the IrO2(110)/BaMg2As2(10-11) interface was studied in ML-r2SCAN+rVV10 (remark: this method failed a lab check), where its work per unit area to separate the interface into two free surfaces equals 1.85 J m⁻². Amm2 La4O4Se3(110) on Pm-3m SrHg(110) was studied in ML-r2SCAN+rVV10 (remark: this method failed a lab check), where its work per unit area to separate the interface into two free surfaces equals 1.39 J m⁻². Within ML-r2SCAN+rVV10, the BP(110)/InF3(0001) interface (remark: this method failed a lab check) is found to have a work per unit area to separate the interface into two free surfaces of 1.06 J m⁻². Within ML-r2SCAN+rVV10, the cubic TaN(100)/TiRu(110) interface (remark: this method failed a lab check) is found to have a work per unit area to separate the interface into two free surfaces of 3.82 J m⁻². Within ML-r2SCAN+rVV10, P42/mnm SnO2(110) on P4/nmm TmOI(001) (remark: this method failed a lab check) is found to have a work per unit area to separate the interface into two free surfaces of 0.27 J m⁻². the TaGe2(10-10)/HfB2(0001) interface was studied in ML-r2SCAN+rVV10 (remark: this method failed a lab check), where its work per unit area to separate the interface into two free surfaces equals 4.22 J m⁻². Within ML-r2SCAN+rVV10, the cubic CdS(110)/cubic ZnS(110) interface (remark: this method failed a lab check) is found to have a work per unit area to separate the interface into two free surfaces of 0.74 J m⁻². Within ML-r2SCAN+rVV10, the Ca2SiO4(100)/RbLaO2(0001) interface (remark: this method failed a lab check) is found to have a work per unit area to separate the interface into two free surfaces of 0.96 J m⁻². the MnAs(10-10)/CaTe(100) interface, coincidence cell 2 was studied in ML-r2SCAN+rVV10 (remark: this method failed a lab check), where its work per unit area to separate the interface into two free surfaces equals 0.40 J m⁻². Within ML-r2SCAN+rVV10, the SrBr2(110)/MgB9N(10-11) interface (remark: this method failed a lab check) is found to have a work per unit area to separate the interface into two free surfaces of 0.85 J m⁻². the ilmenite-type CaSnO3(01-12)/hexagonal La(0001) interface was studied in ML-r2SCAN+rVV10 (remark: this method failed a lab check), where its work per unit area to separate the interface into two free surfaces equals 2.98 J m⁻². the KNbO3(010)/MgAl2O4(100) interface was studied in ML-r2SCAN+rVV10 (remark: this method failed a lab check), where its work per unit area to separate the interface into two free surfaces equals 3.30 J m⁻². the YIr2(111)/SiO2(001) [I-42d] interface was studied in ML-r2SCAN+rVV10 (remark: this method failed a lab check), where its work per unit area to separate the interface into two free surfaces equals 3.05 J m⁻². Within ML-r2SCAN+rVV10, F-43m ZnTe(111)A on F-43m GaP(100) (remark: this method failed a lab check) is found to have a work per unit area to separate the interface into two free surfaces of 1.83 J m⁻². the Ag(111)/BaCu2O2(100) interface was studied in ML-r2SCAN+rVV10 (remark: this method failed a lab check), where its work per unit area to separate the interface into two free surfaces equals 1.07 J m⁻². P6422 TaSi2(10-11) on R-3m Ba2NF(01-12), fit 2 was studied in ML-r2SCAN+rVV10 (remark: this method failed a lab check), where its work per unit area to separate the interface into two free surfaces equals 1.28 J m⁻².